| formula | symmetry | functional | optical absorption per unit volume of a small spherical particle in water between 400 and 700 nm [μm²/μm³] |
|---|---|---|---|
| Y$_3$CuMg$_3$Sn$_2$ intermetallic | P$\bar{6}$2m | ML-r2SCAN | 16.0 |
| CrAl$_7$ intermetallic | Fm$\bar{3}$m | ML-r2SCAN | 7.19 |
| Ba$_2$IrPtZn$_6$ intermetallic | Fm$\bar{3}$m | ML-r2SCAN | 10.4 |
| Sr$_4$AuMg$_3$ intermetallic | Pmm2 | ML-r2SCAN | 50.6 |
| Sr$_{10}$Sb$_4$Te$_3$ | I4/mmm | ML-r²SCAN+rVV10 | 5.57 |
| Ti4Mo2N3P3 | C2/c | ML-r2SCAN | 14.5 |
| Y$_3$MgSc$_4$Ir$_4$Pt$_4$ | P$\bar{3}$m1 | ML-r2SCAN | 22.7 |
| La$_2$Au$_5$Sn$_2$ intermetallic | C2/m | ML-r2SCAN | 19.2 |
| La$_2$Co$_2$SiC | Immm | ML-r2SCAN | 17.5 |
| BaCaMg2Ge2 | P-3m1 | ML-r2SCAN | 11.9 |
| CaLaAuIn intermetallic | F$\bar{4}$3m | ML-r2SCAN | 25.7 |
| magnesium rhodium silicide (MgRh$_3$Si$_2$) | P4/mmm | ML-r2SCAN | 17.6 |
| scandium platinum silicide (Sc$_2$PtSi$_3$) | Fmmm | ML-r2SCAN | 12.7 |
| Mo$_2$Ni$_4$Pt$_3$ intermetallic | P$\bar{1}$ | ML-r2SCAN | 7.24 |
| Cu2ZnScSb4 | I-42m | ML-r2SCAN | 13.7 |
| MgTi$_2$Mo intermetallic | P4/mmm | ML-r2SCAN | 12.0 |
| calcium silver silicide (CaAg$_{10}$Si) | Pmmm | ML-r2SCAN | 29.7 |
| Y$_5$Sc$_4$Rh$_4$ intermetallic | I4/m | ML-r2SCAN | 16.1 |
| MnAu$_2$ intermetallic | I4/mmm | ML-r2SCAN | 20.8 |
| NbRuMnPd intermetallic | Pmmm | ML-r2SCAN | 8.74 |
| Y$_3$Zn$_2$Ir intermetallic | P4/mmm | ML-r2SCAN | 19.0 |
| Ni$_3$Pd$_8$Au intermetallic | P$\bar{3}$m1 | ML-r2SCAN | 16.8 |
| Pt$_5$In$_2$Sn intermetallic | Pbam | ML-r2SCAN | 17.4 |
| Ta6NbAl | Cmmm | ML-r2SCAN | 14.6 |
| NbNi$_2$OSe$_2$ | P2$_1$/m | ML-r²SCAN+rVV10 | 13.4 |
| Ba$_2$CuRhZn$_4$ intermetallic | Amm2 | ML-r2SCAN | 25.2 |
| ErPdAl$_2$ intermetallic | Cmmm | ML-r2SCAN | 25.1 |
| MgAu6Zn8 | R-3 | ML-r2SCAN | 17.0 |
| Mg6RhIr2 | P-3m1 | ML-r2SCAN | 20.6 |
| SrNi$_3$Al intermetallic | Im$\bar{3}$ | ML-r2SCAN | 20.9 |
| AgRh$_5$Pt$_2$ intermetallic | I4/mmm | ML-r2SCAN | 8.49 |
| zinc tantalum selenide (Zn$_3$Ta$_2$Se$_3$) | Pmc2$_1$ | ML-r2SCAN | 11.2 |